Values estimated by a neural network (not calculations)

When CdNb4N3 (space group P63/mmc) is calculated with ML-r²SCAN, the shear modulus is 117 GPa.
We ran ML-r²SCAN on IrCo5Mo2 (space group Amm2) and found that its shear modulus is 123 GPa.